Compound, Space group, Functional, Estimated VBM–CBM gap [eV]
Sr12FePd6, R-3, ML-r2SCAN, 0.00
Sr8P5Br, I-4, ML-r2SCAN+rVV10, 1.87
Li2NaAsO4, Pmn21, ML-r2SCAN+rVV10, 4.93
Ca(HSeO3)2·2H2O, P21/c, ML-r2SCAN+rVV10, 5.05
La4Ga2O, I4/mmm, ML-r2SCAN, 0.00
CuRe6TeIrN, P63mc, ML-r2SCAN, 0.00
Ni2Co, P21/m, ML-r2SCAN, 0.00
Co4Sr2Ge3P, P4mm, ML-PBEsol, 0.00